## tetragonal SnO2 (101) on a tetragonal PrOCl (001) substrate
ML-r2SCAN+rVV10 results
remark: this method failed a lab check
work of separation: 0.68 J/m²

## amorphous Ga40Ge37W23 oxide
ML-r2SCAN meta-GGA results
remark: a learned potential made the glass
static dielectric constant: 8.0